{"compound": "Co5SiC", "space_group": "Cmcm", "method": "ML-DFT-r2SCAN", "interband ε2 (2 eV)": 23.6}
{"compound": "La-Pt-In-Sn compound La2Pt3InSn4", "space_group": "P-4m2", "method": "ML-DFT-r2SCAN", "interband ε2 (2 eV)": 19.3}